Estimated by a model fitted to DFT

- monoclinic HfO2 (P21/c), La_Hf-F_i complex: ML-estimated HSE06 binding energy for all-neutral constituents 1.79 eV